Calculated results with some random noise added

## Si-I, In_Si-Te_Si complex
approximate HSE06 results
binding energy with the Fermi level at the conduction band's bottom: 1.03 eV

## monoclinic HfO2 [P21/c], Li atom at an interstitial site beside C replacing an O atom
approximate HSE06 results
pair binding energy (C_O(-1) + Li_i(+1) → C_O–Li_i(0)): 0.69 eV